Predictions of a model fitted to DFT for possibly hypothetical materials (not calculations):

Cu3Si8Ni21O40 [Pnma] by ML-HSE06 -> ion-clamped dielectric constant 3.92
monoclinic K₂PrCl₅ [Cm] by ML-r2SCAN and r2SCAN+rVV10 -> static dielectric constant κ 6.9
rhombohedral AgHgUCl₆ [R-3] by ML-r2SCAN+rVV10 -> CBM effective mass 14.0 mₑ
Y2Te2S [Fdd2] by ML-r2SCAN+rVV10 -> predicted Eg 1.09 eV
AgTlGeSe4 [I-4] by ML-HSE06 -> ion-clamped dielectric constant 8.1
triclinic Ni₂SnB [P-1] by ML-r2SCAN -> elastic shear modulus 59 GPa
orthorhombic AgLiO [Pnma], at 300 K by ML-r2SCAN -> phonon thermal conductivity of the isotopically pure crystal 4.1 W/(m·K)
Fe(110) bonded to CaWO₄(112) (scheelite type) by ML-r2SCAN+rVV10 with HSE06 band edges -> electron injection barrier 1.21 eV
YRh₂(111) (Fd-3m)/NiSi(111) (Pnma) by ML-r2SCAN+rVV10 (remark: this method failed a lab check) -> ideal work of separation 3.93 J m-2
monoclinic Hf₃Au₄Si₂ [C2/m] by ML-r2SCAN -> Drude plasma frequency 3.35 eV
orthorhombic HoMn₆Ga₆(010) slab [Immm] by ML-r2SCAN -> γ_surf 1.37 J m-2
cubic VWMoCr(111) slab [F-43m] by ML-r2SCAN -> work function 3.92 eV